Approximate values from a learned model

With ML-r2SCAN with HSE06 band edges, we obtain for VRh on a Si(111) substrate, with interfacial Cl (remark: this method failed a lab check) an n-type barrier height of 0.52 eV.